Machine-learning estimates, not calculations

surrogate r2SCAN+rVV10 predicts that the fcc Cu(100)/orthorhombic Sr₂Sn(100) interface (remark: this method failed a lab check: work of separation) has a W_sep of 1.4 J m⁻².